AcAl3(BO3)4 (space group #155), point defect Dy_Ac; ML-HSE06 hybrid DFT (remark: further charges may be stable; 4f levels left out); charge-state transition level (+/0) referenced to the VBM 0.78 eV
MgZrN2(100) (space group #141); ML-r²SCAN+rVV10; E_vac − E_VBM 4.15 eV
CdMgS (25% Cd)/AlGaAs (31.25% Al) heterojunction, coherently strained to (110)-oriented Ge; ML-HSE06+SOC (remark: this method failed a lab check); VBO (Cd0.25Mg0.75S − Al0.3125Ga0.6875As) -2.14 eV
Pb(001) in contact with ZnF2(100) (rutile structure); ML-r²SCAN+rVV10 with HSE06 band edges; n-type barrier height 0.29 eV
CuMnInO3 (space group #160); ML-r²SCAN+U; m_h* 3.8 m_e
ordered Mg0.5Cd0.5Te (space group #122), point defect Ni_Mg; ML-HSE06 hybrid DFT (remark: further charges may be stable); charge-state transition level (+/0) referenced to the VBM 0.01 eV
Ho6Mn5Co19 (space group #166); ML-r2SCAN meta-GGA; shear elastic modulus 48.7 GPa
Cs2MgTe2S (space group #15); ML-DD-RSH-CAM with spin-orbit coupling; estimated E_gap 2.63 eV
LaSc2Fe9(10-11) (space group #166); ML-r2SCAN meta-GGA; electron work function 3.02 eV
BiGaO3(11-2) (space group #11), from the bulk band edges; ML-HSE06 hybrid DFT; E_vac − E_VBM 6.71 eV
Mg30CoAlO32 (space group #123); ML-r²SCAN+U; formation energy -2.97 eV/atom
NaLiSbAs3O9 (space group R3); ML-r²SCAN+rVV10; m_e* 1.46 m_e
amorphous La45S42Ta13 oxynitride with 8% N; an ML model of a learned potential; density 5.13 g cm⁻³
monolayer ZrS2 on CoSi2(110); ML-r²SCAN+rVV10; work of separation without relaxation 0.78 J/m^2
AlCu2GeSe5 (space group #12); ML-HSE06 hybrid DFT; estimated E_gap 0.00 eV
TiAl(101) on SrO(001) (rock salt structure); ML-r²SCAN+rVV10 with HSE06 band edges; n-type barrier height 1.02 eV